rhombohedral Al2Cu8Si3 (space group R3m) by ML-r²SCAN → resistivity times mean free path along worst axis 18.4 ×10⁻¹⁶ Ω m²
trigonal LaLiS2 (space group P3m1) by ML-r²SCAN → electron Frohlich coupling 2.30
CoNi7B8 (space group Cmm2) by ML-r²SCAN → bulk over shear modulus 2.32
hexagonal Ce3(BO3)2Br3 (space group P63/m) by ML-r2SCAN+U → widest phonon gap 268 cm-1